Q: What does ML-DFT-r2SCAN give for BaSr2V3In9 (space group P2221)?
A: The optical absorption per unit volume of a small spherical particle in water between 400 and 700 nm is 13.6 μm²/μm³.